YCu2 on Ga2AsP(001) was studied in ML-r2SCAN meta-GGA, where its interface energy equals -0.98 J/m².
Within ML-r2SCAN meta-GGA, LaPt2 on diamond(111) is found to have an interface energy of 3.75 J/m².
Within ML-r2SCAN meta-GGA, the Fe₂P/ZnS(001) interface is found to have an interface energy of 1.95 J/m².
the Mo₃Si/BeTe(110) interface was studied in ML-r2SCAN meta-GGA, where its interface energy equals 1.80 J/m².
Within ML-r2SCAN meta-GGA, the ScSb/ZnO(0001) interface is found to have an interface energy of -3.22 J/m².
Within ML-r2SCAN meta-GGA, Er5Si3 on AlN(000-1) is found to have an interface energy of 1.57 J/m².
ScNi on β-Ga2O3(010) was studied in ML-r2SCAN meta-GGA, where its interface energy equals -2.99 J/m².
the PtGa₂/AlP(001) interface was studied in ML-r2SCAN meta-GGA, where its interface energy equals 0.94 J/m².
ScNiSi on AlGaAs2(110) was studied in ML-r2SCAN meta-GGA, where its interface energy equals 0.48 J/m².
the CoSi/CdS(0001) interface was studied in ML-r2SCAN meta-GGA, where its interface energy equals 1.78 J/m².
the ZrCo/diamond(111) interface was studied in ML-r2SCAN meta-GGA, where its interface energy equals 2.80 J/m².
Within ML-r2SCAN meta-GGA, the Sc₅Sn₃/InGaP₂(001) interface is found to have an interface energy of -0.96 J/m².
Within ML-r2SCAN meta-GGA, the Lu/Si(111) interface, with N segregation is found to have an interface energy of -2.20 J/m².
the Rh/AlGaN₂(0001) interface was studied in ML-r2SCAN meta-GGA, where its interface energy equals 1.04 J/m².
Within ML-r2SCAN meta-GGA, Rh2Si on InAs(001) is found to have an interface energy of 1.05 J/m².
Within ML-r2SCAN meta-GGA, the TaS₂/AlGaAs₂(001) interface is found to have an interface energy of 0.28 J/m².